| Formula | Theory | Intergranular segregation free energy [eV] |
|---|---|---|
| Ag with La in solid solution (450 K) | ML-r²SCAN | -1.0 |